According to ML-r²SCAN, ScIr3Si7 [R-3c] has a modulus of hydrostatic compression of 192 GPa. At the ML-r²SCAN level, Ag₃Zn₄Ga₂ [P3m1] shows a DOS(EF) of 0.260 per eV per atom.